ML-hybrid DFT (HSE06) gives substitutional N on the O site (N_{O}) in Zn2P2O7 (C2/m) (remark: further charges may be stable) an ε(1-/0) − Ev of 1.67 eV. ML-DFT (r2SCAN) gives a dilute Pt impurity in Au (P6_3/mmc) an E_sol relative to the pure solute element of 0.13 eV. ML-r²SCAN+rVV10 gives Pt3Sn (111)/SrMoO4 (001) (remark: this method failed a lab check) a W_sep of 0.59 J m⁻². ML-DFT (r2SCAN) predicts that In in Ni at 800 K has a free energy of solute segregation to grain boundaries of -0.73 eV. ML-r²SCAN+U+rVV10 gives CrF4 (P2_1/c) a shear modulus μ of 21.6 GPa. ML-DFT (r2SCAN) predicts that AgRb2BrF8 (P-1) has an effective mass of electrons of 18.4 m0. ML-DFT (r2SCAN) gives SnCaSe2 (I4_1/amd) an effective mass of electrons of 0.169 m0. an ML model of a dielectric-dependent hybrid + spin-orbit coupling gives the junction between CaTiO3 and KxNa1−xTaO3 (x = 0.5) (substrate: LaAl0.5Ga0.5O3(001)) (remark: this method failed a lab check) a conduction band offset Ec(K0.5Na0.5TaO3) − Ec(CaTiO3) of -0.13 eV. ML-r²SCAN+U gives CrRuAgO4 (P4_122) a shear modulus μ of 42.5 GPa. ML-r²SCAN+rVV10 with HSE06 band edges gives a film of ZrO2 (101) (P4_2/nmc) on ZnSe (110) (F-43m) a valence band offset Ev(ZrO2) − Ev(ZnSe) of -2.62 eV. ML-DFT (r2SCAN) predicts that a solid solution of oxygen in silver at a temperature of 700 K has a free energy of solute segregation to grain boundaries of -0.34 eV. ML-r²SCAN+rVV10 gives Sb3Se4(100) surface (C2/m) a specific surface energy of 0.18 J m⁻². ML-r²SCAN+U gives Cu2MgO4 (I41/a) an estimated energy band gap of 0.99 eV. ML-DFT (r2SCAN) gives a dilute Nb impurity in W an E_sol relative to the pure solute element of -0.31 eV. ML-r²SCAN+rVV10 predicts that monolayer antimonene on HfSiS has an unrelaxed W_sep of 0.28 J m⁻². an ML model of the study of adsorption in HSE06+D4 (starting from r²SCAN+rVV10's structures) gives MgCo4Ti3(11-20) surface (R-3m) an energy change on oxygen adsorption using the HSE06 hybrid functional with Grimme's D4 dispersion of -2.42 eV. ML-DFT (r2SCAN) gives a-Si0.66Ta0.34O1.8N0.25 (remark: a learned potential made the glass) a formation energy of -2.64 eV per atom. ML-DFT (r2SCAN) predicts that Al12Ti (R-3) has a formation energy from the elements of -0.06 eV per atom. ML-DFT (r2SCAN) gives a-Ge45S26Se18Si11 (remark: a learned potential made the glass) a DC dielectric constant of 15.2. ML-r²SCAN with HSE06's shift predicts that amorphous HfO2/Ta2O5-doped ZrO2 (5.1 mol% HfO2 and 2 mol% Ta2O5) (remark: a learned potential made the glass; this method failed a lab check) has an estimated Tauc optical gap of 5.00 eV. ML-DFT (r2SCAN) predicts that V6OFe (I4/mmm) has a B0 of 172 GPa. ML-HSE06 + spin-orbit coupling gives Cd0.625Mg0.375Te/MgTe on CdTe(001) (remark: this method failed a lab check) a conduction band offset Ec(MgTe) − Ec(Cd0.625Mg0.375Te) of 0.68 eV. ML-r²SCAN+rVV10 gives a-Sb60Si26Se14 (remark: a learned potential made the glass) a formation energy of 0.09 eV per atom. ML-DFT (r2SCAN) gives tetragonal WCaSr2O6 (remark: without LO-TO splitting) a highest Γ-point phonon frequency of 830 cm-1.